Calculated results with some random noise added

{"formula": "tetragonal rutile tin dioxide", "case": "F_O–V_Sn center", "xc": "approximate HSE06", "remark": "the host may rearrange around F_O–v_Sn(0); F_O–v_Sn can rearrange into a lower defect; v_Sn(0) can rearrange into a lower defect; the host may rearrange around v_Sn(0); v_Sn can rearrange into a lower defect", "complex binding energy (neutral defects, isolated defects minus complex) [eV]": 2.81}
{"formula": "hexagonal gallium nitride", "case": "B_Ga–Sc_Ga center", "xc": "approximate HSE06", "complex binding energy ((B_Ga–Sc_Ga)⁰ from B_Ga⁰ + Sc_Ga⁰, isolated defects minus complex) [eV]": 0.06}
{"formula": "InGaZnO4", "sg": "P2/m", "case": "Li on Zn's site next to Li on Zn's site, an ordered alloy", "xc": "approximate HSE06", "complex binding energy ((Li_Zn–Li_Zn)¹⁻ from Li_Zn¹⁻ + Li_Zn⁰, isolated defects minus complex) [eV]": -0.04}
{"formula": "cubic yttrium oxide", "sg": "Ia-3, No. 206", "case": "Zr_Y–O_i center", "xc": "approximate HSE06", "complex binding energy ((Zr_Y–O_i)²⁻ from Zr_Y⁰ + O_i²⁻, isolated defects minus complex) [eV]": 0.02}
{"formula": "C", "sg": "Fd-3m", "case": "As on C's site next to interstitial H", "xc": "approximate HSE06", "complex binding energy ((As_C–H_i)¹⁺ from As_C¹⁺ + H_i⁰, isolated defects minus complex) [eV]": -0.06}
{"formula": "zincblende zinc selenide", "case": "W_i diffusion, +3 charge state, unpaired electrons: 3", "xc": "approximate HSE06", "migration barrier for 3D percolation [eV]": 1.65}
{"formula": "α-alumina", "case": "Ga_Al–La_Al center", "xc": "approximate HSE06", "transition level (0/2-) above Ev [eV]": 7.66}
{"formula": "HZO (HfZrO4)", "sg": "Pc, No. 7", "case": "V_O–V_O center, modeled as an ordered alloy", "xc": "approximate HSE06", "complex binding energy ((V_O–V_O)⁴⁺ from V_O²⁺ + V_O²⁺, isolated defects minus complex) [eV]": -0.48}
{"formula": "β-Ga2O3", "sg": "C2/m", "case": "In on Ga's site next to interstitial O", "xc": "approximate HSE06", "complex binding energy ((In_Ga–O_i)¹⁺ from In_Ga⁰ + O_i¹⁺, isolated defects minus complex) [eV]": 0.01}
{"formula": "rhombohedral yttrium oxyfluoride", "case": "Pd_i diffusion, +2 charge state", "xc": "approximate r²SCAN", "remark": "In r2SCAN the search met a form with two or more host atoms on other elements' sites, 2.6 eV under the path's top; The r2SCAN search in 96 sites also met a path whose top is at only about 2.2 eV", "migration energy in the (0 0 1) plane [eV]": 3.06}
{"formula": "rutile (titanium dioxide)", "case": "Al_Ti–F_O center", "xc": "approximate HSE06", "remark": "sensitive to the host's soft mode", "complex binding energy (Fermi level at the host's own trapped electron's level, isolated defects minus complex) [eV]": -0.05}
{"formula": "Rh", "sg": "Fm-3m", "case": "O migration by the interstitial mechanism, fcc", "xc": "approximate r²SCAN", "migration barrier for 3D percolation [eV]": 1.16}
{"formula": "4H-silicon carbide", "sg": "P63mc, No. 186", "case": "S_C–C_i center", "xc": "approximate HSE06", "remark": "S_C–C_i(0) has rearranged away from the named sites", "donor level (1+/0) above Ev [eV]": 1.22}
{"formula": "wurtzite aluminum nitride", "case": "Si_Al–Ti_Al center", "xc": "approximate HSE06", "donor level (1+/0) above Ev [eV]": 4.19}
{"formula": "CaF2", "sg": "Fm-3m", "case": "O on F's site next to O on F's site", "xc": "approximate HSE06", "complex binding energy ((O_F–O_F)⁰ from O_F⁰ + O_F⁰, isolated defects minus complex) [eV]": 1.32}
{"formula": "monoclinic zirconia", "case": "C_O–Ga_Zr center", "xc": "approximate HSE06", "remark": "the host may rearrange around C_O(+4)", "complex binding energy ((C_O–Ga_Zr)³⁺ from C_O⁴⁺ + Ga_Zr¹⁻, isolated defects minus complex) [eV]": 3.28}
{"formula": "diamond-cubic germanium", "case": "As_Ge–Sb_Ge center", "xc": "approximate HSE06", "complex binding energy (neutral defects, isolated defects minus complex) [eV]": 0.45}
{"formula": "m-hafnium oxide", "case": "Sn_Hf–Cu_i center", "xc": "approximate HSE06", "remark": "some electrons of Sn_Hf–Cu_i(-3) may be the host's own; the host may rearrange around Sn_Hf–Cu_i(-3)", "transition level (1-/3-) above Ev [eV]": 5.44}
{"formula": "zircon-type hafnium silicate", "case": "F_O–P_Si center", "xc": "approximate HSE06", "complex binding energy (EF at midgap, isolated defects minus complex) [eV]": -1.21}
{"formula": "sphalerite zinc telluride", "case": "V_Te–V_Te center", "xc": "approximate HSE06", "remark": "v_Te–v_Te can rearrange into a lower defect", "transition level (4+/2+) above Ev [eV]": -0.27}
{"formula": "zincblende gallium arsenide", "case": "Ga_As", "xc": "approximate HSE06", "acceptor ionization energy (0/1-) [eV]": 0.65}
{"formula": "rutile germanium dioxide", "sg": "P42/mnm, No. 136", "case": "F_O–V_Ge center", "xc": "approximate HSE06", "remark": "the host may rearrange around F_O–v_Ge(0); F_O–v_Ge can rearrange into a lower defect; the host may rearrange around v_Ge(-1); v_Ge can rearrange into a lower defect", "complex binding energy ((F_O–V_Ge)⁰ from F_O¹⁺ + V_Ge¹⁻, isolated defects minus complex) [eV]": 1.97}
{"formula": "ZrSiO4", "sg": "I41/amd", "case": "Al on Si's site next to Y on Zr's site", "xc": "approximate HSE06", "acceptor ionization energy (0/1-) [eV]": 0.75}
{"formula": "diamond-cubic silicon", "case": "migration of the Al_Si–V_Si pair, -1 charge state", "xc": "approximate r²SCAN", "remark": "In r2SCAN, at the lowest form, the triplet lies only +0.06 eV from the closed shell before it relaxes, and it has a path only in the smaller cell", "migration barrier for 3D percolation [eV]": 1.73}
{"formula": "zinc-blende InP", "sg": "F-43m", "case": "Si on In's site next to a vacancy of In", "xc": "approximate HSE06", "remark": "Si_In–v_In can rearrange into a lower defect; v_In can rearrange into a lower defect", "complex binding energy ((Si_In–V_In)²⁻ from Si_In¹⁺ + V_In³⁻, isolated defects minus complex) [eV]": 0.94}
{"formula": "α-quartz silica", "case": "H_i–H_i center", "xc": "approximate HSE06", "complex binding energy (neutral defects, isolated defects minus complex) [eV]": 4.5}
{"formula": "romarchite (tin monoxide)", "case": "Na_Sn–V_Sn center", "xc": "approximate HSE06", "complex binding energy ((Na_Sn–V_Sn)³⁻ from Na_Sn¹⁻ + V_Sn²⁻, isolated defects minus complex) [eV]": -0.03}
{"formula": "sinoite (disilicon dinitride oxide)", "case": "V_O–V_Si center", "xc": "approximate HSE06", "remark": "v_O–v_Si(-3) may not be converged", "triple acceptor level (2-/3-) below Ec [eV]": 2.38}
{"formula": "rhombohedral lanthanum aluminate", "case": "Ge_i diffusion, neutral", "xc": "approximate HSE06", "remark": "r2SCAN's barrier changed by -0.39 eV from the smaller supercell to the larger, so it may not be converged in the cell's size", "migration barrier for 3D percolation [eV]": 1.38}
{"formula": "zincblende zinc sulfide", "case": "Al_Zn–Al_Zn center", "xc": "approximate HSE06", "complex binding energy (neutral defects, isolated defects minus complex) [eV]": -0.1}
{"formula": "fcc aluminum", "case": "F_i diffusion", "xc": "approximate r²SCAN", "migration barrier for 3D percolation [eV]": 0.39}
{"formula": "β-silicon nitride", "sg": "P63/m, No. 176", "case": "Ge_Si–V_Si center", "xc": "approximate HSE06", "remark": "Ge_Si–v_Si can rearrange into a lower defect; v_Si can rearrange into a lower defect", "complex binding energy (EF at the VBM, isolated defects minus complex) [eV]": 0.52}